Surrogate-model predictions

With surrogate r2SCAN+rVV10, we obtain for the Os (0001)/BeO (0001)B interface (remark: this method failed a lab check: work of separation) an ideal work of separation (W_sep) of 1.77 J/m².

Calculations on Ga (010) deposited on W₂C (101) (ζ-Fe2N structure) with surrogate r2SCAN+rVV10 (remark: this method has passed no lab check, and failed one on pairs that react) yield a separation work of 3.07 J/m².

Calculations on Cmcm ZrGe2(010) on R-3m CsICl2(01-12) with surrogate r2SCAN+rVV10 (remark: this method failed a lab check: work of separation) yield an ideal work of separation (W_sep) of 1.6 J/m².

With surrogate r2SCAN+rVV10, we obtain for the VB₂ (10-12)/PdSe₂ (001) interface (remark: this method failed a lab check: work of separation) an ideal work of separation (W_sep) of 2.26 J/m².

With surrogate r2SCAN+rVV10, we obtain for the In (101)/SrTiO₃ (100) interface (remark: this method failed a lab check: work of separation) an ideal work of separation (W_sep) of 0.75 J/m².

Calculations on Ta (110) deposited on NaTaO₃ (010) (orthorhombic perovskite structure) with surrogate r2SCAN+rVV10 (remark: this method failed a lab check: a work of adhesion's change between two substrates) yield a separation work of 1.32 J/m².

Calculations on the SiO₂ (110) [I-42d]/Ba₂ZrS₄ (001) interface with surrogate r2SCAN+rVV10 yield an ideal work of separation (W_sep) of 1.84 J/m².

With surrogate r2SCAN+rVV10, we obtain for NiAl (110) deposited on Sn-terminated CaSnO₃ (010) (orthorhombic perovskite structure) (remark: this method failed a lab check: a work of adhesion's change between two substrates) a separation work of 2.23 J/m².

With surrogate r2SCAN+rVV10, we obtain for Pm-3m Ni3Ge(100) on P4/mbm Hf3Ge2(110) an ideal work of separation (W_sep) of 5.2 J/m².

Calculations on the MgWO₄ (110)/SrZrN₂ (10-14) interface with surrogate r2SCAN+rVV10 yield an ideal work of separation (W_sep) of 1.19 J/m².

Calculations on Pm-3m Ni3Ge(100) on Pnma TiSi(210) with surrogate r2SCAN+rVV10 yield an ideal work of separation (W_sep) of 4.92 J/m².

With surrogate r2SCAN+rVV10, we obtain for P-6m2 ZrTe(10-10) on I-42d CuInS2(101) (remark: this method failed a lab check: work of separation) an ideal work of separation (W_sep) of 0.32 J/m².

Calculations on Fd-3m Ge(100) on I-42d ZnSnP2(100) with surrogate r2SCAN+rVV10 yield an ideal work of separation (W_sep) of 1.4 J/m².

Calculations on R-3m B(01-12) on Pnma PbBr2(100) with surrogate r2SCAN+rVV10 yield an ideal work of separation (W_sep) of 1.52 J/m².

With surrogate r2SCAN+rVV10, we obtain for the tetragonal BaTiO₃ (100)/Ge₂ON₂ (110) interface an ideal work of separation (W_sep) of 1.41 J/m².

With surrogate r2SCAN+rVV10, we obtain for Al (111) deposited on SrHfO₃ (001) (orthorhombic perovskite structure) (remark: this method failed a lab check: a work of adhesion's change between two substrates) a separation work of 1.2 J/m².

With surrogate r2SCAN+rVV10, we obtain for the ZrC (100)/ThO₂ (110) interface (remark: this method failed a lab check: work of separation) an ideal work of separation (W_sep) of 0.99 J/m².

With surrogate r2SCAN+rVV10, we obtain for the NbRh₃ (100)/Zr₂InN (0001) interface an ideal work of separation (W_sep) of 5.55 J/m².

Calculations on the LaRh (010)/Mo₃B₂ (100) interface with surrogate r2SCAN+rVV10 yield an ideal work of separation (W_sep) of 2.51 J/m².

With surrogate r2SCAN+rVV10, we obtain for the TiTc (110)/SmRh (100) interface an ideal work of separation (W_sep) of 4.32 J/m².

Calculations on Al₃Sc (111) deposited on ZrO₂ (210) (polar orthorhombic hafnia structure) with surrogate r2SCAN+rVV10 (remark: this method failed a lab check: a work of adhesion's change between two substrates) yield a separation work of 1.42 J/m².

With surrogate r2SCAN+rVV10, we obtain for the LaLuO₃ (100)/CeO₂ (111) interface an ideal work of separation (W_sep) of 1.63 J/m².

With surrogate r2SCAN+rVV10, we obtain for the AuSn (0001)/CaCrO₄ (100) interface (remark: this method failed a lab check: work of separation) an ideal work of separation (W_sep) of 0.48 J/m².

With surrogate r2SCAN+rVV10, we obtain for the Nb₄N₅ (100)/Te₂SO₇ (010) interface (remark: this method failed a lab check: work of separation) an ideal work of separation (W_sep) of 1.14 J/m².